Surrogate-model predictions

| Formula | Functional | Remark | Ideal work of separation [J/m2] |
|---|---|---|---|
| orthorhombic BaSi2O5(100) on a zinc-blende AlSb(111)B substrate | ML-r2SCAN+rVV10 | - | 0.88 |
| LaScO3(010)–Rh(001) interface | ML-r2SCAN+rVV10 | this method failed a lab check: a work of adhesion's change between two substrates | 1.69 |
| β-silicon nitride-structured Si3N4(0001)–Os(0001) interface | ML-r2SCAN+rVV10 | this method failed its lab check | 2.86 |
| B2 HoRh(111) on a wurtzite-derived Mg2PN3(100) substrate | ML-r2SCAN+rVV10 | this method failed a lab check: work of separation | 1.96 |
| cubic NbRuSb(110) on a spinel MgSc2S4(110) substrate | ML-r2SCAN+rVV10 | - | 1.54 |
| α-Ti3SiC2(0001) on an α-Mg3Sb2(0001) substrate | ML-r2SCAN+rVV10 | this method failed a lab check: work of separation | 2.37 |
| P63mc Ru7B3(0001) on P-3m1 CaI2(0001) | ML-r2SCAN+rVV10 | this method failed a lab check: work of separation | 0.61 |
| R-3m Bi(0001) on I4/mmm CaO2(001) | ML-r2SCAN+rVV10 | this method failed a lab check: work of separation | 0.38 |